compound, space group, functional, predicted VBM–CBM gap [eV]
CaYF5, P1, ML-DD-RSH-CAM, 11.26